Machine-learning estimates, not calculations

{"compound": "polar orthorhombic HfO2", "system": "nearest-neighbour pair of Si substituting for O and the Sc_Hf substitutional defect", "method": "ML-estimated HSE06", "remark": "shallow levels aren't counted", "transition level above valence band (+1/-1) [eV]": 3.26}